None of the values below was calculated or measured; each is a machine-learned estimate of what the named method would yield. Some random noise has been added.

System: germanium containing an interstitial Al atom and substitutional Cu on the Ge site as nearest neighbours; functional: ML-predicted HSE06; binding energy (cost of moving the two defects far apart, all species neutral): about 2.4 eV.
In this work, the work of adhesion (energy per area to part the interface into relaxed surfaces, leaving the impurity where the energy is lower) for the Sn(100)/rock salt-type TaN(110) stack with 6.1e14 O atoms per square centimetre between the layers (remark: this method has passed no lab check, and failed one on pairs that react) at the ML-predicted r2SCAN+rVV10 level is about 0.6 J/m².
System: the Cu interstitial and a single Nb atom replacing Si in adjacent positions in the Si (Fd-3m) lattice; functional: ML-predicted HSE06; binding energy (separated minus paired, all defects neutral): 1.0 eV.
Density functional theory with ML-predicted HSE06 puts the attachment energy (one extra neutral interstitial joining a neutral cluster, positive if bound) for the H_i defect attached to a complex of one vacancy and one In on adjoining lattice sites in germanium at 1.8 eV.
ML-predicted HSE06 | the nearest-neighbour pair of one Ca atom in place of a host Si atom and a single Pt interstitial in Si (Fd-3m) | complex binding energy (sum of the two neutral formation energies minus that of the neutral pair) | about 3.0 eV
In ML-predicted r2SCAN, the segregation energy per dopant atom associated with an interface between Zr3Si2 and Ge(111) containing the Fe interstitial (remark: an idealized interface) is -2.36 eV.
ML-predicted r2SCAN puts the solute segregation energy (energy with the dopant at its preferred interface site less that with it in the semiconductor) for a single Ag interstitial at the interface of TiSi2 on Ge(001) (remark: an idealized interface) at about -2.1 eV.
With ML-predicted HSE06, the interstitial trapping energy for an interstitial W atom attached to the P2V cluster in germanium (remark: all defects neutral) is 3.6 eV.
